Surrogate-model predictions

Compound	Functional	Remark	Result
P4/nmm AcOBr(001) on I41/amd YPO4(110)	ML-predicted r²SCAN+rVV10	-	separation work 0.33 J m-2
Fm-3m TiC(100) on Pm-3m CsBr(110)	ML-predicted r²SCAN+rVV10	this method failed a lab check: work of separation	separation work 0.32 J m-2
Hf2Ge(211) (I4/mcm) on K2MgH4(001) (I4/mmm)	ML-predicted r²SCAN+rVV10	this method failed a lab check: work of separation	separation work 0.7 J m-2
LiPd(0001) (P-6m2) on calcium fluoride (111) (Fm-3m)	ML-predicted r²SCAN+rVV10	this method failed a lab check: work of separation	separation work 0.65 J m-2
Mg-terminated magnesium diboride (0001) (aluminium diboride structure) covered by molybdenum(110)	ML-predicted r²SCAN+rVV10	this method has passed no lab check, and failed one on pairs that react	ideal work of separation (W_sep) 3.13 J m-2
tantalum diboride (10-11) (P6/mmm) on dysprosium dihydride (110) (Fm-3m)	ML-predicted r²SCAN+rVV10	-	separation work 1.92 J m-2
CuAu3(100) (Pm-3m) on bismuth vanadate (010) (C2/c)	ML-predicted r²SCAN+rVV10	this method failed a lab check: work of separation	separation work 0.93 J m-2
titanium carbide (100) (Fm-3m) on titanium dioxide (100) (P4_2/mnm)	ML-predicted r²SCAN+rVV10	this method failed a lab check: work of separation	separation work 1.02 J m-2
thallium(0001) (P6_3/mmc) on cadmium selenide (110) (F-43m)	ML-predicted r²SCAN+rVV10	this method failed a lab check: work of separation	separation work 0.45 J m-2
AuSn(0001) (P6_3/mmc) on rhodium(110) (Fm-3m)	ML-predicted r²SCAN+rVV10	-	separation work 3.39 J m-2
Ta2Se3(10-1) (P2_1/m) on hafnium oxide (100) (P4_2/nmc)	ML-predicted r²SCAN+rVV10	this method failed a lab check: work of separation	separation work 0.85 J m-2
BaAg5(11-21) (P6/mmm) on lithium(100) (Im-3m)	ML-predicted r²SCAN+rVV10	-	separation work 1.3 J m-2
SrZnF4(101) (I4_1/a) on cadmium selenide (110) (F-43m)	ML-predicted r²SCAN+rVV10	-	separation work 0.77 J m-2
Li-terminated lithium aluminate (101) (γ-LiAlO2 structure) covered by rhodium(001)	ML-predicted r²SCAN+rVV10	this method failed a lab check: a work of adhesion's change between two substrates	ideal work of separation (W_sep) 0.98 J m-2
C2/m Nb2Se(100) on Immm Nb3B4(001)	ML-predicted r²SCAN+rVV10	-	separation work 3.25 J m-2
YbIn(110) (Pm-3m) on sodium nitrate (10-11) (R-3c)	ML-predicted r²SCAN+rVV10	this method failed a lab check: work of separation	separation work 1.19 J m-2
Zr3AlN(001) (Cmcm) on potassium chloride (100) (Fm-3m)	ML-predicted r²SCAN+rVV10	this method failed a lab check: work of separation	separation work 0.46 J m-2
copper(111) (Fm-3m) on YCu5(0001) (P6/mmm)	ML-predicted r²SCAN+rVV10	-	separation work 3.46 J m-2
tungsten carbide (10-10) (P-6m2) on Ba2BiSbO6(10-14) (R-3)	ML-predicted r²SCAN+rVV10	this method failed a lab check: work of separation	separation work 1.57 J m-2
hafnium oxide (100) (polar orthorhombic hafnia structure) covered by calcium(001)	ML-predicted r²SCAN+rVV10	this method failed a lab check: a work of adhesion's change between two substrates	ideal work of separation (W_sep) 1.53 J m-2
P63/mmc Ru(10-11) on Pm-3m ZrIr3(111)	ML-predicted r²SCAN+rVV10	-	separation work 5.7 J m-2
P-31m Ta2N(10-10) on P63mc AlN(10-10)	ML-predicted r²SCAN+rVV10	this method failed a lab check: work of separation	separation work 2.74 J m-2
I41/amd Mo2N(001) on Pm-3m RbGeI3(100)	ML-predicted r²SCAN+rVV10	this method failed a lab check: work of separation	separation work 1.36 J m-2
calcium hydride bromide (001) (P4/nmm) on Li2PdO2(001) (Immm)	ML-predicted r²SCAN+rVV10	-	separation work 0.27 J m-2
Pm-3m BaSnO3(100) on R-3m RbErS2(0001)	ML-predicted r²SCAN+rVV10	-	separation work 0.53 J m-2
Pm-3m ThRh3(110) on R3m BaTiO3(11-20)	ML-predicted r²SCAN+rVV10	this method failed a lab check: work of separation	separation work 1.96 J m-2
HfRu(100) (Pm-3m) on barium bromide (101) (Pnma)	ML-predicted r²SCAN+rVV10	this method failed a lab check: work of separation	separation work 0.85 J m-2
Zr-terminated zirconium tin carbide (0001) (211 MAX structure) covered by lithium(110)	ML-predicted r²SCAN+rVV10	this method has passed no lab check, and failed one on pairs that react	ideal work of separation (W_sep) 1.95 J m-2
titanium monoboride (101) (Pnma) on potassium chloride (100) (Fm-3m)	ML-predicted r²SCAN+rVV10	this method failed a lab check: work of separation	separation work 0.6 J m-2
Nb3Pt(100) (Pm-3n) on SRO(010) (Pnma)	ML-predicted r²SCAN+rVV10	-	separation work 4.36 J m-2
Pd(111) on C-ended Ti3AlC(001) (antiperovskite structure)	ML-predicted r²SCAN+rVV10	this method has passed no lab check, and failed one on pairs that react	ideal work of separation (W_sep) 4.03 J m-2
zirconium carbide (110) (rock salt structure) covered by iridium(001)	ML-predicted r²SCAN+rVV10	this method has passed no lab check, and failed one on pairs that react	ideal work of separation (W_sep) 5.42 J m-2